Output of a DFT surrogate for real and hypothetical materials.

- 72WO₃–28HfO₂ glass (mol%): ML-r2SCAN+rVV10 (remark: a learned potential made the glass) modulus of elasticity in tension 46.3 GPa
- Si₀.₆₁Zn₀.₂₄Sc₀.₁₅O₁.₁₈₄N₀.₃₃₄ glass: ML-r2SCAN meta-GGA (remark: a learned potential made the glass) formation energy per atom -2.41 eV per atom
- In in Fm-3m, dilute Cu solute: ML-r2SCAN meta-GGA solution enthalpy referenced to the pure solute element 0.72 eV
- Rh2NiAl in P4/mmm: ML-r2SCAN meta-GGA ω_p 4.71 eV
- Hf₃WN₆ in Ia-3, cubic: ML-r2SCAN+rVV10 E_f -1.51 eV per atom
- zinc bromide (ZnBr₂) in P4₂/mnm, tetragonal: an ML model of an optimally tuned hybrid with spin-orbit coupling estimated bandgap energy 4.80 eV
- HfSnSe₃ in Pnma, orthorhombic, Hᵢ: an ML model of the study of a defect (r2SCAN+rVV10, against HSE06's band edges) (remark: further charges may be stable) E_form (mid-gap Fermi level, growth conditions favoring the defect) 1.48 eV
- In₈Pb₂Sn in I4/mmm, tetragonal: ML-r2SCAN meta-GGA ω_p 6.97 eV
- W₃Si in Pm-3n, cubic, (110) surface: ML-r2SCAN meta-GGA work function 4.68 eV
- Pm-3m YPd3(100) on Fm-3m HfC(100): ML-r2SCAN+rVV10 (remark: this method failed a lab check) interface separation energy 2.85 J m⁻²
- LaRh₃Zn₂ in Imm2, orthorhombic, V_Rh×, rhodium chemical potential at its upper limit: ML-r2SCAN meta-GGA energy of formation 1.05 eV
- calcium monocarbide on an amorphous alumina substrate: ML-r2SCAN meta-GGA (remark: a learned potential made the glass) unrelaxed work of adhesion 2.39 J m⁻²
- Fd-3m LaPt2(110) on Cmc21 Bi2SiO5(110): ML-r2SCAN+rVV10 with HSE06 band edges (remark: this method failed a lab check) Schottky barrier height for electrons 0.64 eV
- Y₁₆Pt₆Se₈SO in R-3m, rhombohedral, (0001) surface: ML-r2SCAN meta-GGA surface energy 0.96 J m⁻²
- ThMg₄SeO₈ in I4/mcm, tetragonal, (102) surface: ML-r2SCAN meta-GGA ionization potential (IP) 5.07 eV
- strontium stannate/strontium germanate interface on KNbO₃(001): an ML model of a dielectric-dependent hybrid + SOC (remark: this method failed a lab check) conduction band discontinuity ΔE_c (positive if higher in SrGeO₃) -1.63 eV